Machine-learning estimates, not calculations

According to surrogate HSE06, C substituting for O with Sc substituting for Al as its nearest neighbour in theta-Al2O3 has an energy released by the reaction C_O(0) + Sc_Al(0) → C_O–Sc_Al(0) of -0.11 eV.
According to ML-HSE06, N on O's site next to Sc on Hf's site in monoclinic HfO2 has a binding energy (positive if they attract) (N_O(+4) + Sc_Hf(-1) → N_O–Sc_Hf(+3)) of 1.47 eV.
According to ML-predicted r2SCAN, interstitial Ta in the +1 charge state in SiC [P63mc] (4H) has a diffusion barrier of 2.46 eV.